Estimates for ideal, clean interfaces

{"formula": "rhombohedral HgIn(01-12) on top of cubic HoTl(110)", "xc": "surrogate r2SCAN+rVV10", "work of separation [J/m²]": 1.59}
{"formula": "hexagonal BaNiO3(10-10) on top of high-temperature BaSiO3(001)", "xc": "surrogate r2SCAN+rVV10", "work of separation [J/m²]": 1.12}
{"formula": "CsCl-type PrMg(100) on top of trigonal MgO2H2(0001)", "xc": "surrogate r2SCAN+rVV10", "remark": "this method failed a lab check: work of separation", "work of separation [J/m²]": 0.72}
{"formula": "body-centered cubic Na(111) on top of monoclinic TaON(100)", "xc": "surrogate r2SCAN+rVV10", "remark": "this method failed a lab check: work of separation", "work of separation [J/m²]": 1.24}
{"formula": "cubic LaSe(100) on top of D0a Cu3Al(001)", "xc": "surrogate r2SCAN+rVV10", "work of separation [J/m²]": 1.65}
{"formula": "Fm-3m TmN(100) on F-43m InAs(110)", "xc": "surrogate r2SCAN+rVV10", "work of separation [J/m²]": 0.58}
{"formula": "B2 HoHg(100) on top of CuAu-I-type MnPt(001)", "xc": "surrogate r2SCAN+rVV10", "work of separation [J/m²]": 3.2}
{"formula": "R-3m KErS2(10-11) on Pnma Sb2S3(101)", "xc": "surrogate r2SCAN+rVV10", "work of separation [J/m²]": 0.55}
{"formula": "rhombohedral SrNiF6(11-20) on top of tetragonal YPO4(100)", "xc": "surrogate r2SCAN+rVV10", "work of separation [J/m²]": 0.41}
{"formula": "Pm-3m BaMoO3(100) on Fm-3m CdO(100)", "xc": "surrogate r2SCAN+rVV10", "remark": "this method failed a lab check: work of separation", "work of separation [J/m²]": 1.77}
{"formula": "I4/m Nb4N5(100) on P63/mmc Re(10-10)", "xc": "surrogate r2SCAN+rVV10", "work of separation [J/m²]": 3.28}
{"formula": "hexagonal Pt2Ge(10-10) on top of tetragonal Ir3Si(110)", "xc": "surrogate r2SCAN+rVV10", "work of separation [J/m²]": 4.09}
{"formula": "Pm-3m ErMg(110) on P-4m2 AlInP2(100) [zincblende (110)]", "xc": "surrogate r2SCAN+rVV10", "remark": "this method failed a lab check: work of separation", "work of separation [J/m²]": 2.13}
{"formula": "cubic LaH2(111) on top of B32 LiGa(111)", "xc": "surrogate r2SCAN+rVV10", "work of separation [J/m²]": 0.91}
{"formula": "Cd(0001)–TiAl-ended Ti3AlN(001) interface", "xc": "surrogate r2SCAN+rVV10", "remark": "this method has passed no lab check, and failed one on pairs that react", "work of separation [J/m²]": 1.72}
{"formula": "hexagonal Pr(0001) on top of orthorhombic perovskite YScO3(001)", "xc": "surrogate r2SCAN+rVV10", "remark": "this method failed a lab check: work of separation", "work of separation [J/m²]": 1.44}
{"formula": "body-centered cubic Ra(100) on top of orthorhombic perovskite KNbO3(010)", "xc": "surrogate r2SCAN+rVV10", "remark": "this method failed a lab check: work of separation", "work of separation [J/m²]": 0.92}
{"formula": "hexagonal HfB2(10-11) on top of β-Co(111)", "xc": "surrogate r2SCAN+rVV10", "work of separation [J/m²]": 4.26}
{"formula": "Fd-3m ZnGa2O4(111) on P63/mmc Al5C3N(0001)", "xc": "surrogate r2SCAN+rVV10", "work of separation [J/m²]": 2.05}
{"formula": "Fm-3m VN(100) on Pm-3m ZrRu(110)", "xc": "surrogate r2SCAN+rVV10", "work of separation [J/m²]": 2.83}
{"formula": "P-31c Ti6O(0001) on Fd-3m LaMg2(100)", "xc": "surrogate r2SCAN+rVV10", "work of separation [J/m²]": 2.6}
{"formula": "P-6m2 MoP(0001) on C2/m HgCdO2(010)", "xc": "surrogate r2SCAN+rVV10", "remark": "this method failed a lab check: work of separation", "work of separation [J/m²]": 3.57}
{"formula": "Cr(110)–CdF2(110) interface", "xc": "surrogate r2SCAN+rVV10", "remark": "this method failed a lab check: a work of adhesion's change between two substrates", "work of separation [J/m²]": 2.32}
{"formula": "Pm-3m Fe4N(100) on Pm-3m NbRh3(110)", "xc": "surrogate r2SCAN+rVV10", "work of separation [J/m²]": 4.58}
{"formula": "hexagonal TaB2(0001) on top of hexagonal Ba4Ta2O9(0001)", "xc": "surrogate r2SCAN+rVV10", "remark": "this method failed a lab check: work of separation", "work of separation [J/m²]": 0.69}
{"formula": "Fm-3m MgO(100) on R-3c TeO3(11-20)", "xc": "surrogate r2SCAN+rVV10", "work of separation [J/m²]": 1.16}
{"formula": "orthorhombic VB(010) on top of tetragonal CaO2(001)", "xc": "surrogate r2SCAN+rVV10", "remark": "this method failed a lab check: work of separation", "work of separation [J/m²]": 6.62}
{"formula": "β-Co(100) on top of hexagonal ZrB2(10-11)", "xc": "surrogate r2SCAN+rVV10", "work of separation [J/m²]": 3.82}
{"formula": "CsCl-type HoRh(110) on top of orthorhombic HfSi(001)", "xc": "surrogate r2SCAN+rVV10", "work of separation [J/m²]": 2.93}
{"formula": "orthorhombic LaRh(111) on top of delafossite PtCoO2(0001)", "xc": "surrogate r2SCAN+rVV10", "work of separation [J/m²]": 4.7}
{"formula": "Cmmm Nb5B6(010) on Pm-3m MgPd(110)", "xc": "surrogate r2SCAN+rVV10", "work of separation [J/m²]": 3.08}
{"formula": "trigonal Ti2O(0001) on top of cubic CdTe(111)B", "xc": "surrogate r2SCAN+rVV10", "remark": "this method failed a lab check: work of separation", "work of separation [J/m²]": 2.54}